Task: estimate the ML-r2SCAN+rVV10 result for CTe$_5$ in C2/m.
Answer: daylight through a 10 nm film 22.8 %

Task: estimate the ML-r²SCAN result for PdTaZr$_2$ in P4/mmm.
Answer: daylight through a 10 nm film 22.1 %

Task: estimate the ML-r²SCAN result for Au$_6$Sn$_3$Ni$_3$FeMg in C2/m.
Answer: daylight through a 10 nm film 22.5 %

Q: What does ML-r²SCAN give for AlNi$_8$Gd$_3$ in P6$_3$/mmc?
A: The daylight through a 10 nm film is 21.1 %.

Task: estimate the ML-r²SCAN result for Pt$_{10}$CsAs$_3$ in Amm2.
Answer: daylight through a 10 nm film 24.0 %

Q: What does ML-r²SCAN give for ordered Ba$_{1.5}$Sr$_{1.5}$Ca$_2$Rh$_2$ in Fm$\bar{3}$m?
A: The daylight through a 10 nm film is 32.1 %.

Task: estimate the ML-r²SCAN result for Ti$_4$C$_2$AlSb in P$\bar{6}$m2.
Answer: daylight through a 10 nm film 31.0 %

Q: What does ML-r²SCAN give for Sc$_6$Si$_2$Sb in Immm?
A: The daylight through a 10 nm film is 29.1 %.

Q: What does ML-r²SCAN give for LiZn8In3Ir in Cmmm?
A: The daylight through a 10 nm film is 16.3 %.

Task: estimate the ML-r²SCAN result for Ga$_2$RhAgLa in I$\bar{4}$m2.
Answer: daylight through a 10 nm film 35.3 %

Task: estimate the ML-r²SCAN result for W$_2$InCuV$_4$ in P$\bar{6}$m2.
Answer: daylight through a 10 nm film 16.6 %

Q: What does ML-r²SCAN give for Sr2Ca in P-3m1?
A: The daylight through a 10 nm film is 62.4 %.

Q: What does ML-r²SCAN give for Pt$_3$Sn$_3$In$_{14}$Sc$_6$Ba$_6$ in R$\bar{3}$m?
A: The daylight through a 10 nm film is 23.4 %.

Q: What does ML-r²SCAN give for Pt$_2$RuSc$_3$ in P4/mmm?
A: The daylight through a 10 nm film is 39.9 %.

Q: What does ML-r²SCAN give for Al$_5$Sb in R$\bar{3}$m?
A: The daylight through a 10 nm film is 8.47 %.

Q: What does ML-r²SCAN give for Ag6AuSb in P4/mmm?
A: The daylight through a 10 nm film is 32.5 %.

Q: What does ML-r2SCAN+rVV10 give for Pt$_2$CaAs in Pnma?
A: The daylight through a 10 nm film is 27.7 %.

Task: estimate the ML-r²SCAN result for B2IrSi in P63/mmc.
Answer: daylight through a 10 nm film 34.5 %

Q: What does ML-r²SCAN give for Pt$_5$Ag$_4$Ni in P4/mmm?
A: The daylight through a 10 nm film is 26.6 %.

Q: What does ML-r²SCAN give for Y$_4$Ta$_3$Ir in P4/mmm?
A: The daylight through a 10 nm film is 27.2 %.

Task: estimate the ML-r²SCAN result for Sr2Zn in Fddd.
Answer: daylight through a 10 nm film 56.6 %

Q: What does ML-r²SCAN give for RhY$_5$S$_4$ in I4/mmm?
A: The daylight through a 10 nm film is 60.4 %.

Task: estimate the ML-r²SCAN result for AgSnIr4Au8 in P63mc.
Answer: daylight through a 10 nm film 23.9 %

Task: estimate the ML-r²SCAN result for Nb$_3$Nd$_2$Si$_4$ in Pnma.
Answer: daylight through a 10 nm film 24.3 %